Formula, Space group, Case, Theory, Remark, Result
"melt-quenched amorphous Si-Al-O-N (cation ratio Si:Al = 91:9, N/(N+O) = 0.34)", -, -, ML-r²SCAN, a learned potential made the glass, static dielectric constant 5.66
AlLuO3 perovskite, -, -, ML-r2SCAN0, -, static dielectric constant 14.8
CrGe4AsP4S13, "Pmc2_1, #26", -, ML-r2SCAN+rVV10, -, electron effective mass 3.3 electron masses
Ti3La2Ca9O18, "Cmmm, #65", (131) face, ML-r²SCAN, -, ionization energy 4.58 eV